Rough figures, taken from calculations and perturbed at random.

Applied to F on O's site next to N on O's site in monoclinic ZrO2 (P21/c), approximate r²SCAN gives the lowest energy found at a separation of 4.05 Å relative to the nearest-neighbor pair (charge state 0) as 0.0 eV.
Q: What is the approximate r²SCAN lowest energy found at a separation of 4.61 Å relative to the nearest-neighbor pair (charge state -1) for Nb_Mo–Se_S in 2H-MoS2? A: -0.2 eV.
The approximate r²SCAN functional places the lowest energy found at a separation of 4.98 Å relative to the nearest-neighbor pair (charge state +1) for C_O–W_In in bixbyite In2O3 (remark: a level of C_O–W_In may be missing) at 1.79 eV.
The short answer is that the approximate r²SCAN lowest energy found at a separation of 4.73 Å relative to the nearest-neighbor pair (charge state 0) for F_O–Na_Sr in tetragonal SrTiO3 (remark: sensitive to the host's soft mode; the perfect host can distort, which the reference lacks) is about 0.05 eV.
The short answer is that the approximate r²SCAN lowest energy found at a separation of 3.33 Å relative to the nearest-neighbor pair (charge state 0) for Be_B–O_N in h-BN (P6_3/mmc) is about 1.87 eV.
